Learned estimates of DFT results for materials that may not exist (not calculations).

According to ML-RPBE, a (210)-oriented Rh6Pd8Fe9Mg2Nd3 surface (P4/nmm, no. 129) has an Ead of H using RPBE of -0.6 eV.